ML estimates for possibly hypothetical materials (not simulated directly):

| Formula | Space group | System | Theory | Remark | Result |
|---|---|---|---|---|---|
| interface of AlAs<sub>0.125</sub>Sb<sub>0.875</sub> with In<sub>0.6875</sub>Ga<sub>0.3125</sub>As, coherently strained to (001)-oriented InAs | - | - | ML-HSE06 + spin-orbit coupling | this method failed a lab check | E<sub>v</sub>(first layer) - E<sub>v</sub>(second layer) 0.04 eV |
| amorphous SiBN:H (38 at.% Si, 37 at.% B, 13 at.% N and 12 at.% H, 1.909 g/cm3) | - | - | ML-r²SCAN | a learned potential made the glass | zero-frequency dielectric constant 12.6 |
| P41212 Ti5Si4(001) on R-3m KHoS2(10-11) | - | - | ML-r2SCAN+rVV10 | this method failed a lab check | work of interfacial separation 1.20 J m⁻² |
| Sc8CoZn3 | P63mc | (11-23) surface | an ML model of the study of adsorption in HSE06 (starting from r2SCAN's structures) | - | HSE06 ΔE<sub>ads</sub>(H) -1.27 eV |
| InP0.5625Sb0.4375/InAs on GaSb(110) | - | - | ML-HSE06 + spin-orbit coupling | this method failed a lab check | E<sub>v</sub>(first layer) - E<sub>v</sub>(second layer) 0.23 eV |
| Ru with Rh in solid solution (500 K) | - | - | ML-r²SCAN | - | free energy of solute segregation to grain boundaries -0.19 eV |
| Ti7Ta3C8 | Pm | (102) surface | ML-GGA-PBEsol | - | surface energy per unit area 2.34 J m⁻² |
| rhombohedral AtBa<sub>2</sub>N | R-3m | for T = 300 K | ML-r²SCAN | - | lattice thermal conductivity without isotope scattering 1.30 W m-1 K-1 |